Estimated by a model fitted to DFT

Within ML-r²SCAN+rVV10, a trigonal Ba3MgNb2O9 (01-11)/cubic BaO (100) junction is found to have a separation work of 2.7 J/m². Within ML-r²SCAN+rVV10, Fd-3m YPt2(111) on R-3m PtCoO2(0001) is found to have a separation work of 5.34 J/m². Within ML-r²SCAN+rVV10, a cubic NbIr3 (111)/tetragonal CdAs2 (110) junction (remark: this method failed a lab check: work of separation) is found to have a separation work of 2.54 J/m². Within ML-r²SCAN+rVV10, Pt (001) bonded to B-terminated MoB2 (0001) (remark: this method has passed no lab check, and failed one on pairs that react) is found to have an ideal work of separation (W_sep) of 4.61 J/m². Zr (0001) bonded to Mo2N (100) was studied in ML-r²SCAN+rVV10 (remark: this method has passed no lab check, and failed one on pairs that react), where its ideal work of separation (W_sep) equals 4.49 J/m². Pm-3m TmIn3(110) on Fm-3m Cu(110) was studied in ML-r²SCAN+rVV10, where its separation work equals 2.58 J/m². a rhombohedral Ni3Se2 (01-12)/orthorhombic BaPbO3 (121) junction was studied in ML-r²SCAN+rVV10 (remark: this method failed a lab check: work of separation), where its separation work equals 1.08 J/m². a trigonal TiS2 (0001)/cubic Mg2GeO4 (110) junction was studied in ML-r²SCAN+rVV10, where its separation work equals 0.33 J/m². Within ML-r²SCAN+rVV10, a cubic Fe4N (100)/cubic KMgH3 (100) junction (remark: this method failed a lab check: work of separation) is found to have a separation work of 0.54 J/m². a hexagonal Ti (0001)/cubic TbAs (100) junction was studied in ML-r²SCAN+rVV10, where its separation work equals 2.5 J/m². Cmcm ScGe2(010) on Im-3m Ir3Ge7(100) was studied in ML-r²SCAN+rVV10, where its separation work equals 2.52 J/m². Within ML-r²SCAN+rVV10, P6/mmm NbB2(0001) on P-3m1 CaCd2Sb2(0001) (remark: this method failed a lab check: work of separation) is found to have a separation work of 2.53 J/m². Within ML-r²SCAN+rVV10, a tetragonal NbPd3 (001)/cubic Cu3TaS4 (110) junction (remark: this method failed a lab check: work of separation) is found to have a separation work of 2.04 J/m². Within ML-r²SCAN+rVV10, a hexagonal MoP (10-11)/tetragonal BaTiO3 (100) junction (remark: this method failed a lab check: work of separation) is found to have a separation work of 1.87 J/m². a hexagonal C (0001)/hexagonal WS2 (0001) junction was studied in ML-r²SCAN+rVV10 (remark: this method failed a lab check: work of separation), where its separation work equals 0.36 J/m². Within ML-r²SCAN+rVV10, a cubic TaC (100)/cubic AgBr (100) junction (remark: this method failed a lab check: work of separation) is found to have a separation work of 0.84 J/m². Pm-3m PrHg(110) on P63/mmc Ti3SiC2(0001) was studied in ML-r²SCAN+rVV10, where its separation work equals 2.71 J/m². Pm-3m TiRu(111) on P63/mmc MoTe2(0001) was studied in ML-r²SCAN+rVV10 (remark: this method failed a lab check: work of separation), where its separation work equals 1.66 J/m². a hexagonal WC (10-10)/trigonal CaMg2As2 (0001) junction was studied in ML-r²SCAN+rVV10 (remark: this method failed a lab check: work of separation), where its separation work equals 1.33 J/m². a hexagonal Hf5Ge3 (0001)/cubic Rh (111) junction was studied in ML-r²SCAN+rVV10, where its separation work equals 4.45 J/m². Within ML-r²SCAN+rVV10, a cubic CdO (100)/orthorhombic GeS (001) junction is found to have a separation work of 0.76 J/m². a hexagonal Re (10-10)/hexagonal Ti2InN (10-10) junction was studied in ML-r²SCAN+rVV10, where its separation work equals 2.89 J/m². Within ML-r²SCAN+rVV10, a cubic Cu3Au (111)/cubic YNi2 (111) junction is found to have a separation work of 3.63 J/m². Within ML-r²SCAN+rVV10, a hexagonal NbSi2 (10-10)/hexagonal Ti (10-10) junction is found to have a separation work of 4.93 J/m².